Throughout this document, values are a machine-learned model's estimates of what the named functional would produce, not calculations or measurements. Some random noise has been added.

Our ML-predicted r2SCAN estimate of the best-site segregation energy (interface minus semiconductor interior) for Ga at a site normally held by Si at an interface site in the Cd/Si(001) stack (remark: an idealized interface) is -0.9 eV.
Going by ML-predicted HSE06, the complex binding energy (sum of the two neutral formation energies minus that of the neutral pair) for the nearest-neighbour configuration of substitutional N and a substitutional Bi atom in silicon should be 1.7 eV.
With exchange and correlation described by ML-predicted HSE06, the binding energy (separated minus paired, all defects neutral) for the Sb-on-Ge substitution next to substitutional Sc on the Ge site in SiGe, ordered as zinc blende (the real alloy is random) is about 1.2 eV.
For a system consisting of Na at an interstitial site at the junction of NiSi and Ge(111) (remark: an idealized interface), the ML-predicted r2SCAN segregation energy per dopant atom is -1.33 eV.
Estimated relaxed work of separation (cost per unit area of detaching the film, with the impurity on the more favourable face) for the Cu(001)/TiO2-ended BaTiO3(001) (cubic perovskite structure) stack with 5.0e14 H atoms per square centimetre between the layers (remark: not checked against measurements) (ML-predicted r2SCAN): about 1.0 J/m².
For reference, the ML-predicted HSE06 binding energy for the first-neighbour pair formed by Hf on the Ge sublattice and Ti on the Ge sublattice in germanium (remark: all defects neutral) is 1.31 eV.
Going by ML-predicted r2SCAN, the work of separation for an interface holding a sheet density of 4.0e14 C atoms per cm² between Ag(111) and Sr-ended SrHfO3(010) (orthorhombic perovskite structure) (remark: not checked against measurements) should be 1.1 J/m2.
Based on ML-predicted HSE06, the binding energy (energy released when two neutral defects form a neutral pair) for the first-neighbour pair formed by Se occupying one O site and the Co-on-Hf substitution in HfO2 (Pca21) is estimated at 1.9 eV.
The table lists the ML-predicted r2SCAN dopant segregation energy for an interstitial C atom at the buried interface of ErSi (CrB type)-covered Ge(001) (remark: an idealized interface) as -3.00 eV.
Q: What is the ML-predicted r2SCAN relaxed interfacial work of separation for Al3Sc(111) on rutile-type IrO2(110) with N at a coverage of 0.88 ML where the two meet (remark: not checked against measurements)? A: 3.66 J/m².
For pseudobrookite-type Ta3N5(011) covered first with C at an areal density of 1.8 nm^-2 and then with Cu(111) (remark: this method failed its lab check), the work of separation (relaxed, with the impurity staying on whichever surface gives the lower energy) expected from ML-predicted r2SCAN+rVV10 is 1.29 J/m².
Turning to substitutional Br on the N site in the first coordination shell of the C_N substitutional defect in BN (P63/mmc), the ML-predicted HSE06 pair binding strength (energy by which the neutral pair lies below its separate neutral constituents) amounts to 4.9 eV.
Checked the ML-predicted HSE06 pair stabilization energy (energy saved by combining two neutral defects into a neutral complex) for the 1NN complex of the Cr-on-Si substitution with the Nb interstitial in silicon and got 2.8 eV.
For the interstitial trapping energy for one Ta atom in an interstitial position trapped by the dopant-decorated vacancy AsV in germanium (remark: all defects neutral), the ML-predicted HSE06 value is 3.3 eV.
When the Na_i defect held at a dopant-vacancy complex of composition GaV in silicon is treated with ML-predicted HSE06, the incremental binding energy (separate cluster and interstitial minus the combined complex, all neutral) is 2.25 eV.
Q: What is the ML-predicted HSE06 binding energy (drop in energy from two distant neutral defects to one neutral pair) for an interstitial Na atom in the first coordination shell of Cr substituting for Hf in monoclinic HfO2? A: about 5.3 eV.
ML-predicted HSE06 | Ge containing an extra H atom between lattice sites attached to the Mg3V cluster (remark: all defects neutral) | binding energy of the added interstitial | 2.5 eV
Modelling the Zn interstitial attached to a vacancy with one S on neighbouring lattice sites in Si (Fd-3m) with ML-predicted HSE06, one finds that the interstitial detachment energy (cost of moving the added interstitial far from the cluster, all species neutral) is 4.8 eV.
